Task: estimate the ML-r2SCAN result for CaTiF6 (P6/mmm).
Answer: ε∞ (r2SCAN) 2.05

Task: estimate the ML-r2SCAN+rVV10 result for P-3m1 Er2O2Se (0001) covered by Cmcm Ta3N5 (110), fit 2 (remark: this method failed a lab check).
Answer: interfacial work of separation 1.52 J m-2

Task: estimate the ML-r2SCAN with HSE06 band edges result for N incorporated on the P sublattice in Ag4ZnP12 (P2_1/c) (remark: further charges may be stable).
Answer: trap level Et − Ev (-/0) 1.24 eV

Task: estimate the ML-r2SCAN+rVV10 result for amorphous Ta66As23Si11 oxide (remark: a learned potential made the glass).
Answer: mass density 6.16 g/cm^3

Task: estimate the ML-BEEF-vdW, on RPBE's structures result for the (10-10) Ca2LuS3 surface (P-3m1).
Answer: BEEF-vdW-computed energy of adsorption for OH -2.40 eV

Task: estimate the ML-r2SCAN with hybrid band edges result for amorphous Si0.7Zn0.3O1.7 in contact with GaN (remark: a learned potential made the glass; this method failed a lab check).
Answer: conduction band discontinuity ΔEc (positive if higher in the insulator) 2.64 eV

Task: estimate the ML-r2SCAN+rVV10 with HSE06 band edges result for P4_2/mnm IrO2 (100) on a Cmc2_1 Si2N2O (010) substrate (remark: this method failed a lab check).
Answer: n-type Schottky barrier height 5.00 eV

Task: estimate the ML-r2SCAN result for ordered YGa1.5Al1.5 (Pmmm).
Answer: predicted VBM–CBM gap 0.00 eV